Estimates, from a fitted model

Columns: ML-estimated second-order elastic constant C44 [gigapascals]; ML-estimated hardness [GPa]; ML-estimated Debye temperature Θ_D [K]
CsO3 (caesium ozonide): 4.01, 1.10, 152
Na2Bi4S3O8: 18.9, 2.30, 238
CrGa2: 42.9, 3.53, 330
MgMoO3: 65, 9.9, 580
AlMnSm2: 29.3, 3.31, 214
Ho0.96Sc0.04: 25.7, 0.51, 190
Cd2Sn: 16.2, 1.13, 176
GdCo3Ge3B2: 79, 8.5, 425
Na3FeSbI3O13: 24.0, 2.64, 294
AgMnF3: 21.1, 1.54, 294
Fm-3m Pd2.2492Ni0.7Au0.9088Be0.142: 79, 2.48, 258
Li0.02Ag0.98Br: 7.5, 0.118, 148
Ta3NiP7Si3: 67, 9.0, 430
Os0.93Mo0.07: 256, 7.7, 471
S5SeAu4: 15.6, 1.44, 165
Fm-3m Mg0.6Pt0.4O: 77, 9.1, 458